# Learned estimates of DFT results (not simulated directly)

formula	symmetry	functional	estimated energy gap [eV]
WCs2Br2F4	C2/m, no. 12	ML-DFT-HSE06	2.29
Zn2NF	R-3m, no. 166	ML-DFT-HSE06	2.18
MnPdVSe4	Cm	ML-HSE06 with spin-orbit coupling	0.00
In2S5	Cc, no. 9	ML-QSGW	2.90
Sn2ScBa3O9	P-3m1, no. 164	ML-DFT-HSE06	0.00
Nb8K7RbO24	Pm-3m, no. 221	ML-DFT-HSE06	2.85
SnCaBa2S4	Ima2, no. 46	ML-DFT-HSE06	1.60
H4MgU3Se8	R-3m, no. 166	ML-DFT-HSE06	1.68
TaMgLaO5	P4/nmm, no. 129	ML-DFT-HSE06	4.90
SrNiC2N4	R-3m, no. 166	ML-DFT-HSE06	3.52
ordered Hf2.5Zr1.5N	C2/m, no. 12	ML-DFT-HSE06	0.00
CsSi2PuF8	C2/m	ML-DFT-HSE06	2.17